# Estimates from a network trained on simulations for known or invented materials

Compound  Symmetry  System  Theory  Remark  E_vac − E_VBM [eV]
Cs2BeGeTe4(1 1 0) slab  Cc  from the bulk band edges  ML-DFT-r2SCAN  -  3.96
MgAs2P2(1 1 2) slab  P41212  from the bulk band edges  ML-DFT-r2SCAN  -  5.51
AgPSe4(1 1 -1) slab  C2/c  from the bulk band edges  ML-r²SCAN+rVV10  -  5.42
GeSb2Se4(0001) slab  R-3m  from the bulk band edges  ML-r²SCAN+rVV10  -  5.01
Al5Sb4P(1 0 0) slab  Cmc21  from the bulk band edges  ML-DFT-HSE06  -  5.35
Cs2Na2GeO4(0 0 1) slab  P-1  from the bulk band edges  ML-DFT-r2SCAN  -  2.92
Li4O(O2)  Pm  (013) surface, from the bulk band edges  ML-DFT-HSE06  -  4.68
YLiSe2  C2/m  (100) surface, from the bulk band edges  ML-DFT-r2SCAN  -  5.49
RaYNaO3(1 0 -1) slab  P21/m  from the bulk band edges  ML-DFT-r2SCAN  -  3.60
Rb2CeNi3S6(0 2 1) slab  Fmmm  from the bulk band edges  ML-DFT-HSE06  -  5.46
HoOI(1 0 1) slab  P4/nmm  from the bulk band edges  ML-r²SCAN+U  4f levels left out  6.05
BaSrCaMgSi2O8(0001) slab  P3m1  from the bulk band edges  ML-DFT-r2SCAN  -  5.31
Pd2OF2(1 1 2) slab  I41/amd  from the bulk band edges  ML-DFT-HSE06  -  7.00
LiSr2C3H(1 1 0) slab  P4/mbm  from the bulk band edges  ML-DFT-r2SCAN  -  2.10
Mn2InCr3S8(10-10) slab  R-3m  from the bulk band edges  ML-DFT-HSE06  -  6.53
barium tetraborate(2-1-13) slab  R3  from the bulk band edges  ML-DFT-r2SCAN  -  7.02